Approximate values from a learned model for materials that may not exist (not simulated directly).

* Ga₂SbMoO₇ (Cmcm), missing Ga atom: ML-hybrid DFT (HSE06) (remark: further charges may be stable) (+1/0) donor level above the valence band 0.77 eV
* β-Ga₂O₃/β-Ga₁.₇₅Al₀.₂₅O₃, (001) orientation, at the in-plane lattice constant of β-Al₀.₅Ga₁.₅O₃: an ML model of a dielectric-dependent hybrid + SOC (remark: this method failed a lab check) E_c(β-Al₀.₂₅Ga₁.₇₅O₃) - E_c(β-Ga₂O₃) 0.20 eV
* In₄Te₃ (Pnnm), Teᵢ migration, path: the easiest: ML-r2SCAN+rVV10 on a learned potential's paths migration energy 0.64 eV
* Zn₅SeS₄ (R3m): ML-HSE06 with spin-orbit coupling where it matters, over all directions electron band mass 0.206 m0